In0.1875Al0.8125N/In0.125Al0.5625Ga0.3125N, (10−10) orientation, at the in-plane lattice constant of GaN | ML-HSE06+SOC (remark: this method failed a lab check) | valence band lineup (first layer measured from the second layer): -0.13 eV
GaAs0.5625Sb0.4375/In0.6875Al0.125Ga0.1875P, (110) orientation, at the in-plane lattice constant of InP | ML-HSE06+SOC (remark: this method failed a lab check) | valence band lineup (first layer measured from the second layer): 0.78 eV
In0.25Al0.125Ga0.625As0.8125P0.1875/GaAs0.625P0.375, (001) orientation, at the in-plane lattice constant of AlAs0.3125P0.6875 | ML-HSE06+SOC (remark: this method failed a lab check) | valence band lineup (first layer measured from the second layer): 0.17 eV
Zn0.6875Cd0.3125Se/Hg0.1875Zn0.5625Mg0.25Se, (110) orientation, at the in-plane lattice constant of In0.625Al0.375As | ML-HSE06+SOC (remark: this method failed a lab check) | valence band lineup (first layer measured from the second layer): 0.06 eV
In0.5Ga0.5As/In0.9375Ga0.0625P, (110) orientation, at the in-plane lattice constant of GaAs | ML-HSE06+SOC (remark: this method failed a lab check) | valence band lineup (first layer measured from the second layer): 0.47 eV
Al0.75Ga0.25As0.3125P0.5625Sb0.125/In0.3125Ga0.6875As, (001) orientation, at the in-plane lattice constant of AlAs0.9375P0.0625 | ML-HSE06+SOC (remark: this method failed a lab check) | valence band lineup (first layer measured from the second layer): -0.51 eV
In0.625Ga0.375P/In0.125Al0.6875Ga0.1875As0.3125P0.6875, (001) orientation, at the in-plane lattice constant of GaAs | ML-HSE06+SOC (remark: this method failed a lab check) | valence band lineup (first layer measured from the second layer): 0.19 eV
Si0.28125Ge0.71875/Ge on Si0.5Ge0.5(110) | ML-HSE06+SOC (remark: this method failed a lab check) | valence band lineup (first layer measured from the second layer): -0.31 eV
In0.1875Al0.125Ga0.6875N/Al0.0625Ga0.9375N, (0001) orientation, at the in-plane lattice constant of ZnO | ML-HSE06+SOC (remark: this method failed a lab check) | valence band lineup (first layer measured from the second layer): 0.08 eV
In0.0625Al0.9375As/Si on GaAs(110) | ML-HSE06+SOC (remark: this method failed a lab check) | valence band lineup (first layer measured from the second layer): -0.40 eV
Al0.25Ga0.75N/In0.0625Al0.0625Ga0.875N, (10−10) orientation, at the in-plane lattice constant of GaN | ML-HSE06+SOC (remark: this method failed a lab check) | valence band lineup (first layer measured from the second layer): -0.18 eV
GaAs0.75P0.25/In0.6875Al0.3125N0.6875P0.3125, (110) orientation, at the in-plane lattice constant of GaP0.875Sb0.125 | ML-HSE06+SOC (remark: this method failed a lab check) | valence band lineup (first layer measured from the second layer): 0.15 eV
Al0.8125Ga0.1875As/GaSb, (001) orientation, at the in-plane lattice constant of InP | ML-HSE06+SOC (remark: this method failed a lab check) | valence band lineup (first layer measured from the second layer): -1.17 eV
In0.3125Al0.6875N/Al0.3125Ga0.6875N, (0001) orientation, at the in-plane lattice constant of Al0.1875Ga0.8125N | ML-HSE06+SOC (remark: this method failed a lab check) | valence band lineup (first layer measured from the second layer): 0.22 eV
GaAs0.375Sb0.625/Al0.0625Ga0.9375Sb, (001) orientation, at the in-plane lattice constant of GaAs | ML-HSE06+SOC (remark: this method failed a lab check) | valence band lineup (first layer measured from the second layer): -0.32 eV
In0.3125Ga0.6875As/Al0.4375Ga0.5625As on GaAs(001) | ML-HSE06+SOC (remark: this method failed a lab check) | valence band lineup (first layer measured from the second layer): 0.38 eV
In0.25Al0.75N/Mg0.0625Zn0.9375O, (0001) orientation, at the in-plane lattice constant of GaN | ML-HSE06+SOC (remark: this method failed a lab check) | valence band lineup (first layer measured from the second layer): -0.23 eV
AlAs/In0.4375Al0.125Ga0.4375P, (001) orientation, at the in-plane lattice constant of GaP | ML-HSE06+SOC (remark: this method failed a lab check) | valence band lineup (first layer measured from the second layer): 0.03 eV
In0.75Ga0.25As0.375P0.625/In0.3125Al0.6875P0.5625Sb0.4375, (001) orientation, at the in-plane lattice constant of InP | ML-HSE06+SOC (remark: this method failed a lab check) | valence band lineup (first layer measured from the second layer): -0.22 eV
AlAs/GaAs0.9375Sb0.0625 on GaAs(001) | ML-HSE06+SOC (remark: this method failed a lab check) | valence band lineup (first layer measured from the second layer): -0.71 eV
ZnTe/In0.8125Al0.1875P, (001) orientation, at the in-plane lattice constant of InAs0.625P0.375 | ML-HSE06+SOC (remark: this method failed a lab check) | valence band lineup (first layer measured from the second layer): 0.35 eV
Al0.875Ga0.125Sb/GaSb, (001) orientation, at the in-plane lattice constant of GaSb | ML-HSE06+SOC (remark: this method failed a lab check) | valence band lineup (first layer measured from the second layer): -0.39 eV
In0.4375Al0.125Ga0.4375P/GaAs, (110) orientation, at the in-plane lattice constant of Ge | ML-HSE06+SOC (remark: this method failed a lab check) | valence band lineup (first layer measured from the second layer): -0.55 eV
In0.25Ga0.75As0.25Sb0.75/InAs0.75P0.25 on InP(110) | ML-HSE06+SOC (remark: this method failed a lab check) | valence band lineup (first layer measured from the second layer): 0.72 eV
In0.375Ga0.625P/In0.3125Ga0.6875P, (001) orientation, at the in-plane lattice constant of AlP0.8125Sb0.1875 | ML-HSE06+SOC (remark: this method failed a lab check) | valence band lineup (first layer measured from the second layer): 0.00 eV
InAs0.75P0.0625Sb0.1875/CdS0.625Te0.375 on Al0.875Ga0.125Sb(001) | ML-HSE06+SOC (remark: this method failed a lab check) | valence band lineup (first layer measured from the second layer): 0.64 eV
In0.625Al0.375As0.375Sb0.625/Al0.625Ga0.375As0.5Sb0.5, (001) orientation, at the in-plane lattice constant of AlP0.0625Sb0.9375 | ML-HSE06+SOC (remark: this method failed a lab check) | valence band lineup (first layer measured from the second layer): 0.14 eV
In0.4375Ga0.5625As/Ge0.96875Zr0.03125, (001) orientation, at the in-plane lattice constant of In0.375Al0.625As | ML-HSE06+SOC (remark: this method failed a lab check) | valence band lineup (first layer measured from the second layer): -0.58 eV
In0.25Ga0.75As/GaP on GaAs(001) | ML-HSE06+SOC (remark: this method failed a lab check) | valence band lineup (first layer measured from the second layer): 0.39 eV
Hg0.0625Zn0.9375S0.4375Se0.5625/Ge, (001) orientation, at the in-plane lattice constant of GaAs | ML-HSE06+SOC (remark: this method failed a lab check) | valence band lineup (first layer measured from the second layer): -1.56 eV
Si0.59375Ge0.40625/Si0.875Ge0.125, (001) orientation, at the in-plane lattice constant of Si | ML-HSE06+SOC (remark: this method failed a lab check) | valence band lineup (first layer measured from the second layer): 0.30 eV
Ge0.90625Sn0.09375/Zn0.75Mg0.25S0.75Te0.25, (110) orientation, at the in-plane lattice constant of In0.6875Al0.3125P | ML-HSE06+SOC (remark: this method failed a lab check) | valence band lineup (first layer measured from the second layer): 1.55 eV